Machine-learning estimates, not calculations

crystal, case, functional, "binding energy Eb ((I_O–Zn_Ga)^+4 from I_O^+3 + Zn_Ga^+1, positive = bound) [eV]"
beta-Ga2O3, complex formed by I incorporated on the O sublattice and Zn incorporated on the Ga sublattice (I_O–Zn_Ga), ML-predicted DFT-HSE06, 1.76